Approximate values from a learned model for known or invented materials.

Cs$_{2}$NaLuAl$_{2}$V$_{8}$Si$_{14}$O$_{46}$ (P2, monoclinic) | ML-PBE0 | estimated energy band gap 3.20 eV
B$_{12}$H$_{12}$Br$_{4}$Cd$_{2}$N$_{6}$ (C2/c, monoclinic) | ML-DFT-HSE06 | estimated energy band gap 3.73 eV
Fr$_{2}$LaYS$_{4}$ (P2/m, monoclinic) | ML-DFT-HSE06 | estimated energy band gap 3.06 eV
C$_{4}$H$_{7}$N$_{8}$NaO$_{3}$ (P$\bar{1}$, triclinic) | ML-DFT-HSE06 | estimated energy band gap 4.44 eV
AgCaTeCl (R3m) | ML-DFT-HSE06 | estimated energy band gap 2.63 eV
Cs2Ta3O5Br7 (C2/c) | ML-DFT-HSE06 | estimated energy band gap 3.46 eV
TlGa$_{3}$I$_{4}$ (Cmmm, orthorhombic) | ML-DFT-HSE06 | estimated energy band gap 1.76 eV
C7H10AgN3O3S (P-1, #2) | ML-DFT-HSE06 | estimated energy band gap 4.08 eV
Na2HgGeS4 (I-42m) | ML-DFT-HSE06 | estimated energy band gap 2.49 eV
Ca$_{2}$AlSbO$_{6}$ (R3, rhombohedral) | ML-DFT-HSE06 | estimated energy band gap 5.24 eV
CrInGeS$_{5}$ (Cmcm, orthorhombic) | ML-DFT-HSE06 | estimated energy band gap 1.70 eV
Cs$_{2}$LiAlF$_{6}$ (R$\bar{3}$m, rhombohedral) | an ML model of an optimally tuned hybrid with spin-orbit coupling | estimated energy band gap 11.21 eV
TaW12ReSe28 (Pm) | ML-HSE06+D3 | estimated energy band gap 0.83 eV
BiCo$_{8}$O$_{16}$ (P2/c, monoclinic) | ML-DFT-HSE06 | estimated energy band gap 1.37 eV
KGa$_{2}$RuSe$_{6}$ (P$\bar{1}$, triclinic) | ML-DFT-HSE06 | estimated energy band gap 0.91 eV
SbTe$_{2}$ (C2/m, monoclinic) | an ML model of an optimally tuned hybrid with spin-orbit coupling | estimated energy band gap 0.47 eV